Estimated by a model fitted to DFT

Q: What does ML-predicted r²SCAN+rVV10 give for a V8N (100)/WSi2 (001) stack?
A: The work of interfacial separation is 4.9 J m⁻².

Q: What does ML-predicted r²SCAN+rVV10 give for a Ru5Si3 (110)/SrF2 (110) stack (remark: this method failed a lab check: work of separation)?
A: The work of interfacial separation is 1 J m⁻².

Task: estimate the ML-predicted r²SCAN+rVV10 result for a Rh (110)/MoSe2 (0001) stack (remark: this method failed a lab check: work of separation).
Answer: work of interfacial separation 1.5 J m⁻²

Task: estimate the ML-predicted r²SCAN+rVV10 result for a Bi2O2S (021)/AgGaTe2 (110) stack.
Answer: work of interfacial separation 0.3 J m⁻²

Q: What does ML-predicted r²SCAN+rVV10 give for a Ti3AlC (100)/PaAs (100) stack?
A: The work of interfacial separation is 3.7 J m⁻².

Task: estimate the ML-predicted r²SCAN+rVV10 result for P3121 IrGe4(10-11) on Ccce AuSn4(010).
Answer: work of interfacial separation 1.1 J m⁻²

Q: What does ML-predicted r²SCAN+rVV10 give for a PtSn2 (111)/VB2 (10-11) stack?
A: The work of interfacial separation is 1.5 J m⁻².

Task: estimate the ML-predicted r²SCAN+rVV10 result for P4/mmm MnGa(001) on Pnma CoB(210).
Answer: work of interfacial separation 4.2 J m⁻²

Task: estimate the ML-predicted r²SCAN+rVV10 result for an Ag2BaSnS4 (010)/BaH2 (001) stack.
Answer: work of interfacial separation 0.5 J m⁻²

Task: estimate the ML-predicted r²SCAN+rVV10 result for a Pb (100)/IrF3 (10-14) stack (remark: this method failed a lab check: work of separation).
Answer: work of interfacial separation 2.4 J m⁻²

Task: estimate the ML-predicted r²SCAN+rVV10 result for Ag(001) on NbN(001) (rock salt structure) (remark: this method has passed no lab check, and failed one on pairs that react).
Answer: work of separation (WoS) 1.5 J m⁻²

Task: estimate the ML-predicted r²SCAN+rVV10 result for a Nb3Sn (111)/CaI2 (0001) stack (remark: this method failed a lab check: work of separation).
Answer: work of interfacial separation 0.5 J m⁻²